Approximate values: calculated results with some random noise added.

Based on approximate r2SCAN, the energy relative to the main interface site (in place of Si, in the first atomic layer of Si) for the Si0.75Ge0.25/Si(001) heterojunction with Se on an interfacial Ge or Si site (incorporated dose: 1.69x10^14 at/cm2) (remark: the alloy is an ordered stand-in) is estimated at 0.1 eV.
With the approximate LDA (VASP, on a learned potential's structure) functional, the segregation energy per defect for Ru (10-15) GB structure 2 with S_i at site 1 works out to -1.7 eV.
Note that the approximate r2SCAN+rVV10 with HSE06 band edges hole barrier from the lower sheet into the upper for 1L-molybdenum disulfide/1L-tin disulfide (remark: this method failed a lab check: barrier for holes) is -1.01 eV.
Going by approximate r2SCAN, the migration barrier (within the (0 0 1) plane) for indium diffusing interstitially in YOF (R-3m, rhombohedral, rhombohedral, +1 charge state) should be 0.67 eV.
With the approximate HSE06 functional, the binding energy (positive if they attract) (Ti_Hf(-1) + v_O(0) → Ti_Hf–v_O(-1)) for the vacancy–titanium complex (Va(O)–Ti(Hf)) in polar orthorhombic HfO2 (Pca2_1, orthorhombic) works out to about 0.15 eV.
The approximate r2SCAN number for the transition level above valence band (-3/-4) of the vacancy–zinc complex (Va(Ga)–Zn(Ga)) in cubic GaP (remark: Zn_Ga–v_Ga can rearrange into a lower defect) is about 1.95 eV.
Entry for 1L-ZrSeS/1L-WSSe (remark: this method failed a lab check: barrier for holes): approximate r2SCAN+rVV10 with HSE06 band edges hole barrier from the lower sheet into the upper = about 0.94 eV.
The segregation energy (from the interior of Si0.5Ge0.5) that approximate r2SCAN assigns to the Si0.5Ge0.5/Si(001) heterojunction with In on an interfacial Ge or Si site (incorporated dose: 1.69x10^14 at/cm2) (remark: the alloy is an ordered stand-in) is -0.05 eV.
Going by approximate r2SCAN (Ansatz, relaxing), the segregation energy per defect for a Σ27(115) grain boundary in Cu with C in hole 1, in a 2-fold cell should be about -0.74 eV.
For the InGaAs2(110)–palladium interface (remark: this method failed a lab check: a barrier's change between two contacts on one III–V crystal; this method failed a lab check: a barrier's change between two nitrides or other such compounds on Si or Ge), approximate r2SCAN with HSE06 band edges gives the electron barrier as 0.1 eV.
Density functional theory with approximate HSE06 with spin–orbit coupling puts the hole barrier from the first layer into the second for InAs/In0.5Al0.5As on InP(001) at about 0.43 eV.
